# ML estimates for materials that may not exist

ML-r2SCAN run on Ge2In3Sr2 (space group C2/m, monoclinic) finished: elastic constant C44 = 29 GPa
ML-r2SCAN and HSE06 run on Ba2BrH3 (space group P-3m1, trigonal) finished: total IR intensity = 11028 km/mol